According to ML-HSE06, on the structure from r2SCAN+U, BeMnO2 in Cmc21 has a high-frequency dielectric constant of 3.56.
According to ML-r²SCAN, NbSb3(PO4)6 in R3 has a high-frequency dielectric constant of 3.17.